Machine-learning estimates, not calculations

[surrogate r2SCAN+rVV10] GaS(0001)/B6P(0001) junction: work per unit area to separate the interface into two free surfaces = 1.01 J m⁻²